Output of a DFT surrogate for real and hypothetical materials.

compound, space group, case, theory, surface energy [J/m²]
(2 -1 0) triclinic SrNaP3O9 surface, "P-1, no. 2", -, ML-r2SCAN meta-GGA, 0.51
(2 1 0) orthorhombic CdYAsSe surface, "Pmmn, no. 59", -, ML-r2SCAN+rVV10, 0.69
(2 0 1) monoclinic Hf4Zr2V3P6Ru5 surface, "C2, no. 5", -, ML-r2SCAN meta-GGA, 2.14
(0 0 1) monoclinic InSb3O6 surface, "P2_1, no. 4", -, ML-r2SCAN+rVV10, 0.29
(1 0 -1) monoclinic Ti2LiN3 surface, "C2/m, no. 12", -, ML-r2SCAN meta-GGA, 1.15
(3 1 0) orthorhombic Ta2Mg2La4O13 surface, "C222_1, no. 20", -, ML-r2SCAN meta-GGA, 1.25
IrSiGa, Pmn21, (010) surface, ML-r2SCAN meta-GGA, 1.59
(0 1 0) orthorhombic RuAgBa2O6 surface, "Pmc2_1, no. 26", -, ML-r2SCAN meta-GGA, 0.59
(0 0 1) orthorhombic SrCsI3 surface, "Pnma, no. 62", -, ML-r2SCAN meta-GGA, 0.15
K2Ca2Si2O7, P-1, (100) surface, ML-r2SCAN meta-GGA, 0.65
(0 1 0) orthorhombic Rh13Fe3 surface, "Amm2, no. 38", -, ML-r2SCAN meta-GGA, 2.42
(1 1 0) triclinic SnBeMg15Si15P32 surface, "P1, no. 1", -, ML-r2SCAN meta-GGA, 0.88